Output of a DFT surrogate for possibly hypothetical materials (not calculations):

β-AlIn0.5Ga0.5O3–β-In0.25Ga1.75O3 heterointerface (substrate: β-Al0.25Ga1.75O3(001)) by an ML model of a dielectric-dependent hybrid + SOC (remark: this method failed a lab check) => valence band offset of β-AlIn0.5Ga0.5O3 with respect to β-In0.25Ga1.75O3 0.02 eV